## ErIr2Mg(110) surface in Fm-3m
ML-r2SCAN results
adsorption energy of CO by r2SCAN: -2.93 eV

## ScHf2C2(103) surface in Immm
ML-r2SCAN results
work function: 3.46 eV

## amorphous Ir86Fe14
ML-r2SCAN results
remark: a learned potential made the glass
formation energy: 0.13 eV/atom

## Y2Os2O7 in R3m
ML-r2SCAN results
estimated band gap: 0.00 eV

## Ba4PtBi4 in P42/nmc
ML-r²SCAN+rVV10 results
plasma frequency: 1.66 eV

## Ibam SiSe2(110) on P2/c ScNbO4(010)
ML-r²SCAN+rVV10 results
remark: this method failed a lab check
work of separation: 0.26 J/m²

## Cs5Zr2F13 in C2/m
ML-r2SCAN results
hole mass: 33 m_e

## a-NbWLaSiOx (Nb:W:La:Si = 44:26:25:5)
ML-r²SCAN+rVV10 results
remark: a learned potential made the glass
density: 5.19 g/cm³